Properties predicted by machine learning (not calculations).

When NiCdF4 [No. 14] is calculated with ML-DD-r2SCANH with spin-orbit coupling, the difference between the lowest direct and fundamental band gaps (E_dir − E_g) in DD-r2SCANH is 0.016 eV.

We ran ML-DD-r2SCANH with spin-orbit coupling on Li3Ag3W2O6F6 [No. 148] and found that its difference between the lowest direct and fundamental band gaps (E_dir − E_g) in DD-r2SCANH is 0.093 eV.